Estimates for ideal, clean interfaces

{"formula": "Ag (001) bonded to C54-structured TiSi2 (111)", "xc": "ML-estimated r²SCAN+rVV10", "remark": "this method has passed no lab check, and failed one on pairs that react", "separation work [J m-2]": 1.78}
{"formula": "P4/mmm MnPt(101) on R-3m AgScO2(0001)", "xc": "ML-estimated r²SCAN+rVV10", "remark": "this method failed a lab check: work of separation", "ideal work of separation (W_sep) [J m-2]": 1.77}
{"formula": "cubic YNi2 (111) covered by tetragonal NbP (001)", "xc": "ML-estimated r²SCAN+rVV10", "ideal work of separation (W_sep) [J m-2]": 3.26}
{"formula": "Pnnm InS(010) on I222 Ag2BaSnS4(010)", "xc": "ML-estimated r²SCAN+rVV10", "ideal work of separation (W_sep) [J m-2]": 0.46}
{"formula": "hexagonal TaS2 (0001) covered by rhombohedral Bi3Se4 (0001)", "xc": "ML-estimated r²SCAN+rVV10", "ideal work of separation (W_sep) [J m-2]": 0.3}
{"formula": "cubic Mg3P2 (110) covered by cubic TiRu (110)", "xc": "ML-estimated r²SCAN+rVV10", "remark": "this method failed a lab check: work of separation", "ideal work of separation (W_sep) [J m-2]": 2.74}
{"formula": "Im-3m Nb(100) on Fm-3m Rh(100)", "xc": "ML-estimated r²SCAN+rVV10", "ideal work of separation (W_sep) [J m-2]": 5.32}
{"formula": "tetragonal CuGaSe2 (110) covered by orthorhombic Bi2S3 (100)", "xc": "ML-estimated r²SCAN+rVV10", "ideal work of separation (W_sep) [J m-2]": 0.39}
{"formula": "P21/c MoO2(010) on I4/mmm K2MgH4(001)", "xc": "ML-estimated r²SCAN+rVV10", "remark": "this method failed a lab check: work of separation", "ideal work of separation (W_sep) [J m-2]": 1.18}
{"formula": "P63/mmc Co(10-11) on Im-3m V(100)", "xc": "ML-estimated r²SCAN+rVV10", "ideal work of separation (W_sep) [J m-2]": 4.47}
{"formula": "tetragonal Cu2HgGeS4 (103) covered by cubic Al (100)", "xc": "ML-estimated r²SCAN+rVV10", "remark": "this method failed a lab check: work of separation", "ideal work of separation (W_sep) [J m-2]": 1.15}
{"formula": "cubic CeO2 (110) covered by cubic LuRh2 (110)", "xc": "ML-estimated r²SCAN+rVV10", "remark": "this method failed a lab check: work of separation", "ideal work of separation (W_sep) [J m-2]": 2.37}
{"formula": "cubic LuIr2 (100) covered by cubic HfMo2 (100)", "xc": "ML-estimated r²SCAN+rVV10", "ideal work of separation (W_sep) [J m-2]": 6.38}
{"formula": "tetragonal Nb5Te4 (110) covered by hexagonal Mo2GaC (10-12)", "xc": "ML-estimated r²SCAN+rVV10", "ideal work of separation (W_sep) [J m-2]": 1.44}
{"formula": "cubic GaN (110) covered by tetragonal FeNi (101)", "xc": "ML-estimated r²SCAN+rVV10", "remark": "this method failed a lab check: work of separation", "ideal work of separation (W_sep) [J m-2]": 2.81}
{"formula": "trigonal SrSb2O6 (10-11) covered by tetragonal KrF2 (101)", "xc": "ML-estimated r²SCAN+rVV10", "ideal work of separation (W_sep) [J m-2]": 0.58}
{"formula": "monoclinic InTaO4 (010) covered by cubic TbHg (110)", "xc": "ML-estimated r²SCAN+rVV10", "remark": "this method failed a lab check: work of separation", "ideal work of separation (W_sep) [J m-2]": 2.36}
{"formula": "cubic CaSe (100) covered by orthorhombic V3B4 (110)", "xc": "ML-estimated r²SCAN+rVV10", "remark": "this method failed a lab check: work of separation", "ideal work of separation (W_sep) [J m-2]": 1}
{"formula": "orthorhombic TlAgTe (001) covered by tetragonal Li2CN2 (101)", "xc": "ML-estimated r²SCAN+rVV10", "ideal work of separation (W_sep) [J m-2]": 0.33}
{"formula": "P213 PdGa(100) on Pn-3m SiC2N4(100)", "xc": "ML-estimated r²SCAN+rVV10", "remark": "this method failed a lab check: work of separation", "ideal work of separation (W_sep) [J m-2]": 0.78}
{"formula": "P63/mmc V2AlC(0001) on P21/c As2Se3(010)", "xc": "ML-estimated r²SCAN+rVV10", "remark": "this method failed a lab check: work of separation", "ideal work of separation (W_sep) [J m-2]": 3.29}
{"formula": "rhombohedral Ti5Al2C3 (0001) covered by orthorhombic Pd3B (001)", "xc": "ML-estimated r²SCAN+rVV10", "ideal work of separation (W_sep) [J m-2]": 4.36}
{"formula": "Pnma SrV2O6(100) on P21/c NdCuS2(001)", "xc": "ML-estimated r²SCAN+rVV10", "ideal work of separation (W_sep) [J m-2]": 0.73}
{"formula": "tetragonal RbN3 (100) covered by orthorhombic SrSn (001)", "xc": "ML-estimated r²SCAN+rVV10", "remark": "this method failed a lab check: work of separation", "ideal work of separation (W_sep) [J m-2]": 0.62}